Predictions of a model fitted to DFT for known or invented materials (not calculations).

SeO3 (I-42d)
functional: ML-HSEsol
estimated band gap: 4.92 eV